Approximate values from a learned model for possibly hypothetical materials (not calculations).

ML-r2SCAN gives tantalum containing dissolved cadmium at 800 kelvin a GB segregation free energy of -0.41 eV.
ML-r2SCAN+rVV10 predicts that BiK3O3 (P213) (remark: without LO-TO splitting) has a highest optical phonon frequency at Γ of 611 cm^-1.
ML-r2SCAN+rVV10 predicts that cubic K2SiF6 (111) on Ruddlesden-Popper Ba2ZrS4 (001) (remark: this method failed a lab check) has an interface separation energy of 0.32 J m⁻².
ML-r2SCAN+rVV10 with HSE06 band edges gives hexagonal WS2 (0001) on a cubic La2Hf2O7 (110) substrate a VBM of WS2 relative to La2Hf2O7 of 1.16 eV.